{"compound": "BaBiO(LaO3)", "space_group": "C2/m", "method": "ML-r²SCAN", "largest gap in the vibrational density of states (VDOS) [cm⁻¹]": 14}
{"compound": "palladium platinum sulfide PdPtS2", "space_group": "Pmna", "method": "ML-r²SCAN", "vibrational contribution to the free energy at 200 K [meV per atom]": 26.1}
{"compound": "gallium indium selenide GaInSe3", "space_group": "Cc", "method": "ML-r2SCAN+rVV10", "cohesive energy E_c [eV/atom]": 3.43}
{"compound": "BiCuS2(001) covered by platinum diarsenide (100)", "method": "ML-r2SCAN+rVV10", "interfacial dipole energy [eV]": 0.22}
{"compound": "SrMgZn2Ga", "space_group": "Imm2", "method": "ML-r²SCAN", "reflectance at 550 nm [%]": 58.1}
{"compound": "strontium manganese tantalum oxide Sr2MnTaO6", "space_group": "C2/c", "method": "ML-r2SCAN+U", "predicted volume deformation potential of the minimum direct band gap [eV]": 2.45}
{"compound": "Mn2VSbO6", "space_group": "P21/c", "method": "ML-r2SCAN+U", "minimum lattice thermal conductivity [W/(m K)]": 1.70}
{"compound": "PtAg2Zn5", "space_group": "I4/mmm", "method": "ML-r²SCAN", "absorption cross section per unit volume of a small sphere in water from 700 to 1350 nm [μm²/μm³]": 2.20}
{"compound": "Sr2IrSn3", "space_group": "P-6m2", "method": "ML-r²SCAN", "unscreened Drude plasma frequency ħω_p [eV]": 3.34}
{"compound": "Rh5Zn3Zr2 intermetallic", "space_group": "Cmcm", "method": "ML-r²SCAN", "θ_Debye [K]": 349}
{"compound": "LiTaTi5B4PtS7", "space_group": "Imma", "method": "ML-r²SCAN", "magnetic moment [μ_B/atom]": 0.000}
{"compound": "potassium zirconium telluride K3Zr2Te9", "space_group": "P63/mmc", "method": "ML-r2SCAN+rVV10", "elastic anisotropy (universal index)": 1.73}
{"compound": "calcium magnesium molybdenum selenide Ca2MgMoSe6", "space_group": "P21/c", "method": "ML-r²SCAN", "band gap pressure coefficient [meV/GPa]": -15}
{"compound": "TiZn2Cu12Hg2P12", "space_group": "Pmma", "method": "ML-r²SCAN", "product of resistivity and electron mean free path along the most favourable axis [×10⁻¹⁶ Ω m²]": 14.7}
{"compound": "Ti2Pd2Al", "space_group": "P42/mnm", "method": "ML-r²SCAN", "unscreened Drude plasma frequency ħω_p [eV]": 3.00}
{"compound": "S12H6O2F4", "space_group": "C2", "method": "ML-r2SCAN+rVV10 shifted to the HSE06 gap", "predicted onset energy in excess of the band gap E_g [eV]": 0.083}